Compound, Symmetry, System, Functional, Remark, Result
amorphous TiO2-doped MgO (24 mol% TiO2), -, -, ML-r²SCAN, a learned potential made the glass, static relative permittivity εr 14
"amorphous Ta2O5-HfO2-Bi2O3 (24.6 mol% HfO2 and 8.8 mol% Bi2O3, balance Ta2O5)", -, -, ML-r2SCAN+rVV10, a learned potential made the glass, elastic modulus (E) 93 GPa
monoclinic Ga2Se3 (010)/cubic BN (110), -, -, ML-r2SCAN+rVV10, this method failed a lab check, work of separation 0.4 J/m²
Ca (111)–cubic perovskite-structured SrMoO3 (110) interface, -, -, ML-r2SCAN+rVV10, this method failed a lab check, work of separation 2.2 J/m²
Al4SnO7, Pmn21, interstitial Ni, "an ML model of the study of a defect (r2SCAN, against HSE06's band edges)", further charges may be stable, "defect formation energy for a midgap Fermi level, minimized over the allowed atomic chemical potentials 1.8 eV"
"PbSnO3/PbTiO3 heterojunction, strained to NdGaO3 (001)", -, -, an ML model of a dielectric-dependent hybrid + SOC, this method failed a lab check, CBO (PbTiO3 relative to PbSnO3) -0.2 eV
"In0.5Ga0.5As0.5P0.5/In0.8125Ga0.1875As0.625P0.375 heterojunction, strained to GaAs (110)", -, -, ML-HSE06 + SOC, this method failed a lab check, CBO (In0.8125Ga0.1875As0.625P0.375 relative to In0.5Ga0.5As0.5P0.5) -0.3 eV
TaZrAcS6, Pna2_1, -, ML-PBE0, -, static dielectric constant ε0 34
LaNa10Sb3SeO4, P4/nmm, -, ML-HSE06, -, electronic contribution to the dielectric constant 5.3
amorphous Al0.9Mg0.1O1.45 on SiGe, -, -, ML-r2SCAN with hybrid band edges, a learned potential made the glass; this method failed a lab check, ΔEc (Al0.9Mg0.1O1.45 minus SiGe) 2.1 eV
Hg8PbAg16Ge7S32, P1, -, ML-r2SCANh, -, estimated VBM–CBM gap 1.2 eV
GdSeO3, Amm2, -, ML-r2SCAN+rVV10, -, electron effective mass 1.3 m_e
VNb3B7, Cmcm, (0 1 0)-oriented surface, ML-r²SCAN, -, WF 4.2 eV
BaSnO3, Pm-3m, "La on Ba's site, in the growth that favours it most", ML-r2SCAN with HSE06 band edges, further charges may be stable, ΔHf (EF = E_VBM + Eg/2) -1.6 eV
amorphous Si0.8Ti0.12Y0.08O1.26N0.47, -, -, ML-HSE06, a learned potential made the glass, estimated Eg including tail states 3.3 eV
Ba3SrSi20Ag9Pt9Au12, Pm-3n, -, ML-r²SCAN, -, electron-phonon resistivity at 300 K 44 micro-ohm cm
cubic AlSb (111)B covered by cubic PbS (110), -, -, ML-r2SCAN+rVV10 with HSE06 band edges, -, VBO (PbS relative to AlSb) -0.4 eV
Zn/3C-SiC (100) Schottky contact, -, -, ML-r²SCAN, -, areal energy density of the interface 1.7 J/m²
AlScMgSiAs4, P-42_1m, -, ML-HSE06, -, estimated VBM–CBM gap 1.2 eV
C8H14O2N2, P-1, -, ML-r2SCAN+rVV10, -, estimated VBM–CBM gap 5.1 eV
Rb2Ta2Mo7Se24, P-1, -, ML-r2SCAN and r2SCAN+rVV10, -, electronic contribution to the dielectric constant 9
GaSn3Rh2Ca2, Cm, -, ML-r²SCAN, -, enthalpy of formation -0.7 eV atom⁻¹
cubic BaO (100)/hexagonal HfB2 (10-11), -, -, ML-r2SCAN+rVV10, this method failed a lab check, work of separation 1.2 J/m²
Pt3W on amorphous ZrO2 with 2 O/nm² between them, -, -, ML-r²SCAN, a learned potential made the glass; this method failed a lab check, gate electrode EWF 4.8 eV
Ir3Co2, Pmma, (0 0 1)-oriented surface, ML-r²SCAN, -, surface energy 2.5 J/m²
InPdF5, P2_1, "(0 0 1)-oriented surface, from the bulk band edges", ML-r2SCAN+U, -, ionization energy 8.2 eV
amorphous Ga2O3-SrO-Y2O3 (molar ratio 39:52.9:8.1), -, -, ML-r²SCAN, a learned potential made the glass, energy of formation -2.7 eV atom⁻¹
HfLaO, P4/nmm, "Va_O^{0}, O-rich limit", ML-GGA-PBEsol, -, formation energy E_f 6.4 eV
PtPd2Si, Pnma, -, ML-r²SCAN, -, intraband plasma frequency 3.4 eV
PdO2N2, R-3m, -, ML-r2SCAN+rVV10, without LO-TO splitting, ω_max(Γ) 2538 1/cm
Ru (11-20)–Bi2Te3 monolayer interface, -, -, ML-r2SCAN+rVV10 with HSE06 band edges, this method failed a lab check, Ec − EF at the interface -0.5 eV
Cs4V2HgCl12, P-1, -, ML-r2SCAN+U+rVV10, -, estimated VBM–CBM gap 1.4 eV